- La1 Ni2 O6 Ru1 in Cmce: ML-r2SCAN+U effective mass (holes) 4 mₑ
- Ag2 S1 Sr6 in P21/c: ML-DFT (r2SCAN) bulk elastic modulus 20 GPa
- Cr(110) on BeAl2O4(100) (olivine structure): ML-r2SCAN+rVV10 (remark: this method failed a lab check) W_sep 1.9 J/m²
- Fm-3m Au(110) on I4122 CdAs2(100), fit 3: ML-r2SCAN+rVV10 with HSE06 band edges (remark: this method failed a lab check) n-type barrier height 0.3 eV
- silicon strontium boron oxynitride glass (Sr/(Si+Sr+B) = 0.2, B/(Si+Sr+B) = 0.11, N/(N+O) = 0.59): ML-r2SCAN with HSE06's shift (remark: a learned potential made the glass; this method failed a lab check) predicted Eg (Tauc) 4.8 eV
- TaB/4H-SiC(0001) Schottky junction: ML-r2SCAN with HSE06 band edges (remark: this method failed a lab check) n-type barrier height 1.3 eV
- Pd4Pt3Cu2 in C2/m: ML-DFT (r2SCAN) bulk elastic modulus 207 GPa
- amorphous Lu72Bi28 oxide: ML-r2SCAN+rVV10 (remark: a learned potential made the glass) gravimetric density 9.1 g/cm^3